Estimates, from a fitted model

Columns: ML-estimated E_g [electron volts]; ML-estimated enthalpy of formation [eV/atom]; ML-estimated Debye characteristic temperature [K]; ML-estimated incompressibility [GPa]
Cu₀.₃₀₇₂K₀.₀₁₂₈Bi₂Se₃: 0.67 -0.33 160 40.8
SiO₁.₄Se₀.₆: 5.14 -2.35 340 26.8
Rb₀.₃Cs₀.₇CaSb: 1.59 -0.93 160 19.9
ScCuPO₅: 3.22 -2.65 540 116
AgSe: 0.82 -0.10 150 40.8
Ag₂SrGeSe₄: 1.38 -0.77 180 40.6
Na₂Zn₀.₉₉Mg₀.₀₁Ge₂S₆: 3.03 -0.85 250 27.8
MnS0.05O0.95: 3.67 -1.97 500 145